A fitted model's guesses for possibly hypothetical materials (not first-principles results):

1. Ti6ZnSe2 in No. 189: ML-r2SCAN meta-GGA modulus of rigidity 69 GPa
2. Ba4LaPd3O12 in No. 12: ML-r2SCAN meta-GGA modulus of rigidity 34.0 GPa